Output of a DFT surrogate for known or invented materials

We ran ML-HSE06 hybrid DFT on Se<sub>P</sub> in elemental phosphorus (P-1) (remark: further charges may be stable) and found that its (+/0) CTL above the VBM is 1.09 eV.
When Va<sub>Cs</sub> in cesium hydrogen sulfide (I4/m) is calculated with ML-r²SCAN+rVV10 with HSE06 band edges (remark: further charges may be stable), the (+/0) CTL above the VBM is 0.78 eV.
When N<sub>i</sub> in C<sub>16</sub>H<sub>14</sub>N<sub>2</sub>S<sub>3</sub> (Pnma) is calculated with ML-r²SCAN with HSE06 band edges (remark: further charges may be stable), the (+/0) CTL above the VBM is 0.67 eV.
We ran ML-r²SCAN+rVV10 with HSE06 band edges on Be vacancy in Hg3BeS4 (P31) (remark: further charges may be stable) and found that its (+/0) CTL above the VBM is 0.69 eV.
We ran ML-r²SCAN with HSE06 band edges on Se<sub>O</sub> in AgCuGa<sub>2</sub>O<sub>4</sub> (P-6m2) (remark: further charges may be stable) and found that its (+/0) CTL above the VBM is 0.11 eV.
We ran ML-HSE06 hybrid DFT on Hg<sub>i</sub> in Sr<sub>2</sub>HgS<sub>3</sub> (I4/mmm) (remark: further charges may be stable) and found that its (+/0) CTL above the VBM is 1.30 eV.
We ran ML-HSE06 hybrid DFT on Ag<sub>Hg</sub> in Li<sub>2</sub>Ag<sub>4</sub>Sn<sub>3</sub>Hg<sub>3</sub>S<sub>12</sub> (C2/m) (remark: further charges may be stable) and found that its (+/0) CTL above the VBM is 0.07 eV.
We ran ML-r²SCAN with HSE06 band edges on Ge<sub>H</sub> in La<sub>3</sub>N<sub>4</sub>H<sub>3</sub> (R3m) (remark: further charges may be stable) and found that its (+/0) CTL above the VBM is 1.38 eV.
We ran ML-HSE06 hybrid DFT on P<sub>C</sub> in Al<sub>4</sub>C<sub>2</sub>SeS (I-4) (remark: further charges may be stable) and found that its (+/0) CTL above the VBM is 2.26 eV.
We ran ML-r²SCAN with HSE06 band edges on Fe<sub>Na</sub> in ordered Na<sub>0.5</sub>Li<sub>0.5</sub>H (I-4m2) (remark: further charges may be stable) and found that its (+/0) CTL above the VBM is 2.94 eV.
When Ho on Ag's site in AgZnInSe3 (Cm) is calculated with ML-r²SCAN+rVV10 with HSE06 band edges (remark: further charges may be stable; 4f levels left out), the (+/0) CTL above the VBM is 0.91 eV.
When Ta<sub>Al</sub> in Al<sub>2</sub>SiO<sub>5</sub> (Pnma) is calculated with ML-HSE06 hybrid DFT (remark: further charges may be stable), the (+/0) CTL above the VBM is 5.12 eV.
We ran ML-r²SCAN with HSE06 band edges on F<sub>Se</sub> in CaMg<sub>2</sub>Se<sub>3</sub> (P-3m1) (remark: further charges may be stable) and found that its (+/0) CTL above the VBM is 2.97 eV.
We ran ML-HSE06 hybrid DFT on O<sub>S</sub> in IrSbS (Pbca) (remark: further charges may be stable) and found that its (+/0) CTL above the VBM is 0.01 eV.
When S<sub>As</sub> in Ba<sub>2</sub>ZnAsN (P2<sub>1</sub>/m) is calculated with ML-HSE06 hybrid DFT (remark: further charges may be stable), the (+/0) CTL above the VBM is 1.19 eV.
We ran ML-HSE06 hybrid DFT on Si on N's site in CaCN2 (R-3m) (remark: further charges may be stable) and found that its (+/0) CTL above the VBM is 2.07 eV.
When Sb<sub>Sn</sub> in perovskite calcium tin oxide is calculated with ML-HSE06 hybrid DFT (remark: further charges may be stable), the (+/0) CTL above the VBM is 4.19 eV.
We ran ML-r²SCAN with HSE06 band edges on Ca<sub>i</sub> in monocalcium silicate (C2/m) (remark: further charges may be stable) and found that its (+/0) CTL above the VBM is 5.99 eV.
We ran ML-HSE06 hybrid DFT on H<sub>i</sub> in titania (P2<sub>1</sub>/c) (remark: further charges may be stable) and found that its (+/0) CTL above the VBM is 3.34 eV.
We ran ML-r²SCAN with HSE06 band edges on Co<sub>Mg</sub> in magnesium germanium nitride (Pna2<sub>1</sub>) (remark: further charges may be stable) and found that its (+/0) CTL above the VBM is 1.20 eV.
When O<sub>N</sub> in LaIn<sub>2</sub>N<sub>3</sub> (P-3m1) is calculated with ML-HSE06 hybrid DFT (remark: further charges may be stable), the (+/0) CTL above the VBM is 1.49 eV.
We ran ML-r²SCAN with HSE06 band edges on interstitial O in Ce4W4I2O17 (P212121) (remark: further charges may be stable) and found that its (+/0) CTL above the VBM is 0.63 eV.
When a potassium-on-titanium antisite in orthorhombic K2O2STi (Cmcm) is calculated with ML-r²SCAN with HSE06 band edges (remark: further charges may be stable), the (+/0) CTL above the VBM is 0.98 eV.
We ran ML-HSE06 hybrid DFT on N<sub>O</sub> in barium monoxide (P6<sub>3</sub>/mmc) (remark: further charges may be stable) and found that its (+/0) CTL above the VBM is 1.07 eV.
When a vanadium substitutional on Be in BeCdS<sub>2</sub> (P-4m2) is calculated with ML-r²SCAN with HSE06 band edges (remark: further charges may be stable), the (+/0) CTL above the VBM is 1.83 eV.
When P on C's site in C9H10N2O5 (P-1) is calculated with ML-r²SCAN with HSE06 band edges (remark: further charges may be stable), the (+/0) CTL above the VBM is 1.50 eV.
We ran ML-HSE06 hybrid DFT on a sulfur-on-praseodymium antisite in orthorhombic AgKPr2S4 (Cmcm) (remark: further charges may be stable; 4f levels left out) and found that its (+/0) CTL above the VBM is 0.66 eV.
When Va<sub>O</sub> in silver gallate (Pca2<sub>1</sub>) is calculated with ML-DD-RSH-CAM (remark: further charges may be stable), the (+/0) CTL above the VBM is 1.58 eV.
When interstitial In in Sc3AlIn12O24 (I-4m2) is calculated with ML-HSE06 hybrid DFT (remark: further charges may be stable), the (+/0) CTL above the VBM is 3.24 eV.
We ran ML-HSE06 hybrid DFT on Hf on Br's site in GdBr2Cl (C2/m) (remark: further charges may be stable) and found that its (+/0) CTL above the VBM is 3.23 eV.
When Va<sub>O</sub> in GeSeO<sub>4</sub> (Cc) is calculated with ML-HSE06 hybrid DFT (remark: further charges may be stable), the (+/0) CTL above the VBM is 2.05 eV.
We ran ML-DD-RSH-CAM on Al<sub>Gd</sub> in GdBiS<sub>3</sub> (R3c) (remark: further charges may be stable) and found that its (+/0) CTL above the VBM is 0.29 eV.